Neural-network predictions for known or invented materials

With ML-r2SCAN+rVV10 with HSE06 band edges, we obtain for I-42d CuInSe2 (101) contacted by C2/m Ni3Sn4 (100) (remark: this method failed a lab check) an electron barrier of 0.1 eV.
With ML-r2SCAN+rVV10 with HSE06 band edges, we obtain for R-3m RbLuO2 (10-14) contacted by Cmcm LaRh (010) (remark: this method failed a lab check) an electron barrier of 1.1 eV.
With ML-r2SCAN+rVV10 with HSE06 band edges, we obtain for P63/mmc AgAlO2 (10-10) contacted by Fd-3m TiW (100) [bcc (100)] (remark: this method failed a lab check) an electron barrier of 0.8 eV.
With ML-r2SCAN+rVV10 with HSE06 band edges, we obtain for P-3m1 Nd2O2Se (0001) contacted by P6/mmm SrPd5 (0001) (remark: this method failed a lab check; 4f levels left out) an electron barrier of 1.9 eV.
With ML-r2SCAN+rVV10 with HSE06 band edges, we obtain for Pnma Ca3SiO (100) contacted by Pm-3n W (111) (remark: this method failed a lab check) an electron barrier of 0.5 eV.
With ML-r2SCAN+rVV10 with HSE06 band edges, we obtain for R-3m GaGeTe (0001) contacted by P63mc Ru7B3 (11-20) (remark: this method failed a lab check) an electron barrier of 0.5 eV.
Calculations on Im-3m W(100) on P-3m1 MgBr2(0001) with ML-r2SCAN+rVV10 with HSE06 band edges (remark: this method failed a lab check) yield an electron barrier of 0.6 eV.
With ML-r2SCAN+rVV10 with HSE06 band edges, we obtain for C2/m In2Si2O7 (110) contacted by Pm-3m BaMoO3 (100) (remark: this method failed a lab check) an electron barrier of 0.6 eV.
With ML-r2SCAN+rVV10 with HSE06 band edges, we obtain for R-3m KErS2 (10-14) contacted by P21/m ZrTe3 (001), coincidence cell 2 (remark: this method failed a lab check; 4f levels left out) an electron barrier of 2.6 eV.
Calculations on Fm-3m MgO (100) contacted by Pm-3m Pd3Sn (111) with ML-r2SCAN+rVV10 with HSE06 band edges (remark: this method failed a lab check) yield an electron barrier of 4.0 eV.
Calculations on Fm-3m Na2S (110) contacted by P6/mmm YbSi2 (11-21), coincidence cell 2 with ML-r2SCAN+rVV10 with HSE06 band edges (remark: this method failed a lab check) yield an electron barrier of 0.7 eV.
Calculations on Pnma MoO3 (100) contacted by P63/mmc CrSb (10-10) with ML-r2SCAN+rVV10 with HSE06 band edges (remark: this method failed a lab check) yield an electron barrier of 0.3 eV.
With ML-r2SCAN+rVV10 with HSE06 band edges, we obtain for Ibam Ba2ZnSb2 (010) contacted by Fm-3m Ni (100) (remark: this method failed a lab check) an electron barrier of 0.1 eV.
With ML-r2SCAN+rVV10 with HSE06 band edges, we obtain for P42/mnm MgF2 (110) contacted by P6/mmm BaAg5 (0001), coincidence cell 3 (remark: this method failed a lab check) an electron barrier of 2.1 eV.
With ML-r2SCAN+rVV10 with HSE06 band edges, we obtain for Fm-3m MgO (100) contacted by Im-3m Ra (100) (remark: this method failed a lab check) an electron barrier of 2.1 eV.
With ML-r2SCAN+rVV10 with HSE06 band edges, we obtain for P63/mmc AuSn(10-10) on P-3m1 CaMg2As2(0001) (remark: this method failed a lab check) an electron barrier of 1.2 eV.
With ML-r2SCAN+rVV10 with HSE06 band edges, we obtain for Fm-3m CaS (100) contacted by P6/mmm YSi2 (10-11), coincidence cell 2 (remark: this method failed a lab check) an electron barrier of 1.1 eV.
Calculations on F-43m CdSe (100) contacted by Pm-3m LuMg (100) with ML-r2SCAN+rVV10 with HSE06 band edges (remark: this method failed a lab check) yield an electron barrier of -0.1 eV.
With ML-r2SCAN+rVV10 with HSE06 band edges, we obtain for F-43m YNiBi (100) contacted by Im-3m Mo (100) (remark: this method failed a lab check) an electron barrier of 0.2 eV.
With ML-r2SCAN+rVV10 with HSE06 band edges, we obtain for F-43m TiNiSn (110) contacted by P6/mmm SrPd5 (10-10) (remark: this method failed a lab check) an electron barrier of 0.2 eV.
Calculations on Pm-3m CsPbCl3 (100) contacted by Pm-3m PrHg (110), coincidence cell 3 with ML-r2SCAN+rVV10 with HSE06 band edges (remark: this method failed a lab check; 4f levels left out) yield an electron barrier of 0.1 eV.
Calculations on Pnma Ir2Si(010) on P63/mmc WS2(0001) with ML-r2SCAN+rVV10 with HSE06 band edges (remark: this method failed a lab check) yield an electron barrier of 0.7 eV.
Calculations on Fm-3m LiCl (100) contacted by Fd-3m LaRu2 (100) with ML-r2SCAN+rVV10 with HSE06 band edges (remark: this method failed a lab check) yield an electron barrier of 3.1 eV.
With ML-r2SCAN+rVV10 with HSE06 band edges, we obtain for Pm-3m CoGa(110) on R-3c InF3(0001) (remark: this method failed a lab check) an electron barrier of 1.3 eV.
With ML-r2SCAN+rVV10 with HSE06 band edges, we obtain for Fm-3m Ir(111) on C2221 BaNb2O6(001) (remark: this method failed a lab check) an electron barrier of 1.0 eV.
Calculations on Im-3 CoSb3 (110) contacted by Pm-3m FeRh (100) with ML-r2SCAN+rVV10 with HSE06 band edges (remark: this method failed a lab check) yield an electron barrier of 0.7 eV.
With ML-r2SCAN+rVV10 with HSE06 band edges, we obtain for R-3 CaPdF6 (01-12) contacted by P4/mmm CoPt (100) (remark: this method failed a lab check) an electron barrier of 0.9 eV.
With ML-r2SCAN+rVV10 with HSE06 band edges, we obtain for R-3 SbI3 (0001) contacted by R-3m Bi (01-12) (remark: this method failed a lab check) an electron barrier of 0.1 eV.
Calculations on R-3c Al2O3 (0001) contacted by Cmcm ZrSi2 (021) with ML-r2SCAN+rVV10 with HSE06 band edges (remark: this method failed a lab check) yield an electron barrier of 4.6 eV.
With ML-r2SCAN+rVV10 with HSE06 band edges, we obtain for P21/c HfO2 (10-1) contacted by Fm-3m TiN (100) (remark: this method failed a lab check) an electron barrier of 1.5 eV.
Calculations on Cmcm FeAl6(100) on Pnma SrZrO3(001) with ML-r2SCAN+rVV10 with HSE06 band edges (remark: this method failed a lab check) yield an electron barrier of 0.7 eV.
Calculations on Fm-3m Al(100) on Fm-3m BaO(100), fit 2 with ML-r2SCAN+rVV10 with HSE06 band edges (remark: this method failed a lab check) yield an electron barrier of 0.6 eV.